{"compound": "cesium cerium indium phosphide Cs2CeIn2P4", "space_group": "C2/m", "method": "ML-r2SCAN+rVV10", "valence-band hole effective mass [m_e]": 1.41}
{"compound": "InTe2Pb3I2Cl", "space_group": "C2/m", "method": "ML-r2SCAN+rVV10", "valence-band hole effective mass [m_e]": 0.321}
{"compound": "Pb(SCN)Br", "space_group": "Cm", "method": "ML-DFT-r2SCAN", "valence-band hole effective mass [m_e]": 1.21}
{"compound": "potassium nickel niobium oxide K2NiNb2O7", "space_group": "I4/mmm", "method": "ML-DFT-r2SCAN", "valence-band hole effective mass [m_e]": 3.11}
{"compound": "ZnIn3SnN5", "space_group": "P21", "method": "ML-r2SCAN+rVV10", "valence-band hole effective mass [m_e]": 1.32}
{"compound": "C16H20NiO10", "space_group": "Cmcm", "method": "ML-r2SCAN+rVV10", "valence-band hole effective mass [m_e]": 6.7}
{"compound": "Ca(OH)F", "space_group": "Pnma", "method": "ML-r2SCAN, averaged at 300 K, over all directions", "average hole effective mass [m_e]": 3.9}
{"compound": "cesium lithium cerium telluride CsLiCeTe3", "space_group": "P2_1/m", "method": "ML-r2SCAN+rVV10", "valence-band hole effective mass [m_e]": 2.75}
{"compound": "C14H15NO7", "space_group": "P2_1", "method": "ML-r2SCAN+rVV10", "valence-band hole effective mass [m_e]": 11.4}
{"compound": "KBC2F8", "space_group": "P2_1/m", "method": "ML-DFT-r2SCAN", "valence-band hole effective mass [m_e]": 15.3}
{"compound": "TlSbTeO6", "space_group": "P312", "method": "ML-DFT-r2SCAN", "valence-band hole effective mass [m_e]": 0.85}
{"compound": "CsTiAs2S7", "space_group": "C2/m", "method": "ML-DFT-r2SCAN", "valence-band hole effective mass [m_e]": 3.9}
{"compound": "LaBr2·4H2O", "space_group": "P-1", "method": "ML-r2SCAN+rVV10", "valence-band hole effective mass [m_e]": 4.8}
{"compound": "GdBiO2Br2", "space_group": "P4mm", "method": "ML-r2SCAN+rVV10", "valence-band hole effective mass [m_e]": 1.62}
{"compound": "Li2TaNbO4", "space_group": "Pmma", "method": "ML-DFT-r2SCAN", "valence-band hole effective mass [m_e]": 0.74}
{"compound": "K6BrCl5", "space_group": "C2/m", "method": "ML-r2SCAN+rVV10", "valence-band hole effective mass [m_e]": 4.8}
{"compound": "Ba3Na2CaBi2Te2", "space_group": "P4/nmm", "method": "ML-r2SCAN+rVV10", "valence-band hole effective mass [m_e]": 0.53}
{"compound": "C13H19ClO3", "space_group": "P2_1", "method": "ML-r2SCAN+rVV10", "valence-band hole effective mass [m_e]": 13.2}
{"compound": "Na4VBi3Sb2Se3O8", "space_group": "R-3m", "method": "ML-DFT-r2SCAN", "valence-band hole effective mass [m_e]": 3.4}
{"compound": "potassium sodium silver phosphide K6Na4Ag5P5", "space_group": "P4bm", "method": "ML-r2SCAN+rVV10", "valence-band hole effective mass [m_e]": 1.87}
{"compound": "cesium nickel rhodium chloride CsNiRhCl6", "space_group": "P312", "method": "ML-r2SCAN+U+rVV10", "valence-band hole effective mass [m_e]": 8.8}
{"compound": "Mg2Cd3In2Te5Se3", "space_group": "C2/m", "method": "ML-r2SCAN+rVV10", "valence-band hole effective mass [m_e]": 0.67}
{"compound": "samarium nickel platinum oxide Sm2NiPtO6", "space_group": "P2_1/c", "method": "ML-r2SCAN+U", "valence-band hole effective mass [m_e]": 2.23}
{"compound": "bismuth chromium rhodium oxide Bi2CrRhO6", "space_group": "R3", "method": "ML-r2SCAN+U", "valence-band hole effective mass [m_e]": 2.77}
{"compound": "ZnB12H12", "space_group": "C2/c", "method": "ML-DFT-r2SCAN", "valence-band hole effective mass [m_e]": 4.0}
{"compound": "C10H16B4Se3", "space_group": "C2/m", "method": "ML-r2SCAN+rVV10", "valence-band hole effective mass [m_e]": 3.6}
{"compound": "CoHg2SO6", "space_group": "I4_1/amd", "method": "ML-r2SCAN+U", "valence-band hole effective mass [m_e]": 2.45}
{"compound": "ZrTeO4", "space_group": "Pmn2_1", "method": "ML-r2SCAN+rVV10", "valence-band hole effective mass [m_e]": 1.53}
{"compound": "LiHg2H18C14N", "space_group": "P3_2", "method": "ML-r2SCAN+rVV10", "valence-band hole effective mass [m_e]": 2.73}
{"compound": "Ge6Mo5W9Se10S30", "space_group": "P6_3mc", "method": "ML-HSE06 with spin-orbit coupling where it matters, averaged at 300 K, over all directions", "direction-averaged hole mass from HSE06 [m_e]": 1.05}
{"compound": "calcium iron tantalum nitride Ca2Fe2TaN5", "space_group": "P-1", "method": "ML-DFT-r2SCAN", "valence-band hole effective mass [m_e]": 2.37}
{"compound": "Lu2Mg12Ge2Pb2O23", "space_group": "Imm2", "method": "ML-DFT-r2SCAN", "valence-band hole effective mass [m_e]": 3.9}